non-crystalline Se0.64Te0.22Si0.14
functional: ML-r²SCAN with HSE06's shift
remark: a learned potential made the glass; this method failed a lab check
predicted Tauc band gap: 1.1 eV

non-crystalline Se0.5Sb0.46Ag0.04
functional: ML-r²SCAN with HSE06's shift
remark: a learned potential made the glass; this method failed a lab check
predicted Tauc band gap: 0.9 eV

non-crystalline zirconium strontium oxynitride (Zr0.73Sr0.27O1.436N0.196)
functional: ML-r²SCAN with HSE06's shift
remark: a learned potential made the glass; this method failed a lab check
predicted Tauc band gap: 4.0 eV

non-crystalline Al0.49Si0.29Sc0.22O1.65
functional: ML-r²SCAN with HSE06's shift
remark: a learned potential made the glass; this method failed a lab check
predicted Tauc band gap: 6.1 eV

non-crystalline Si0.47Pb0.33Se0.2
functional: ML-r²SCAN with HSE06's shift
remark: a learned potential made the glass; this method failed a lab check
predicted Tauc band gap: 0.9 eV

amorphous Hf41Fe40Ti19 oxide
functional: ML-r²SCAN with HSE06's shift
remark: a learned potential made the glass; this method failed a lab check
predicted Tauc band gap: 4.1 eV

non-crystalline Al0.82Hf0.12K0.06Ox
functional: ML-r²SCAN with HSE06's shift
remark: a learned potential made the glass; this method failed a lab check
predicted Tauc band gap: 5.9 eV

non-crystalline GaCaON (38 at.% Ga, 5.2 at.% Ca, 46 at.% O and 10.8 at.% N)
functional: ML-r²SCAN with HSE06's shift
remark: a learned potential made the glass; this method failed a lab check
predicted Tauc band gap: 3.1 eV